Values estimated by a neural network for materials that may not exist (not simulated directly)

At the ML-r2SCAN+rVV10 level, BiScS3 (bismuth scandium sulfide) (#11) shows a second-order elastic constant C11 of 84 GPa.